Estimates, from a fitted model

For each compound: ML-estimated θ_D [K]; ML-estimated bulk modulus [GPa]; ML-estimated hardness [GPa]
Sm3CaO = 250 58 2.5
Mn3.22Sn0.78 = 310 79 4.0
Cs2Te3S4 = 140 13.6 0.9
NbSb5 [P2_1/m, monoclinic] = 240 62 2.8
SmCuO = 310 91 5.8
SrY2Fe2Te2O4 = 290 78 4.3
Pr3PbSi [Pm-3m] = 220 58 3.1
Sn(MoO4)2 = 330 44.0 4.5
EuH2C4O6 = 310 30.5 3.5
LaCaNiO4 [I4/mmm, tetragonal] = 430 138 7.6
CsSB5N11Nb [P2_1/c, monoclinic] = 350 32.2 5.0
EuTmPd2 [Fm-3m] = 180 74 1.8
Al1.01Ni0.495Co0.4802V0.0148 = 530 167 6.0
Al4Ge6Pt7 = 240 160 6.6
Ho2Al3Co = 360 92 6.4
KXeF3 = 180 15.6 0.8
Ti0.85Mn0.15B1.97 = 1100 241 26
MoSb2 = 300 120 4.6
FeV4S8 = 380 77 4.5
Na0.03Li0.27TaS2 = 250 75 4.7
Nb3Rh0.66Au0.34 = 330 220 6.9
GeIr0.054Rh1.026 = 330 167 5.6
YGa1.9I0.1 = 320 75 4.1
Ca0.05La0.95Mn0.93Sb2 = 230 59 2.2